{"compound": "Ca2ScTaO6", "space_group": "P21/m", "method": "ML-r²SCAN", "elastic shear modulus [GPa]": 96}
{"compound": "LaGa0.25Sc0.75O3/SrHf0.25Sn0.75O3 on Ba0.5Sr0.5TiO3(001)", "method": "an ML model of a dielectric-dependent hybrid+SOC", "remark": "this method failed a lab check", "CBO (second layer relative to the first layer) [eV]": -1.54}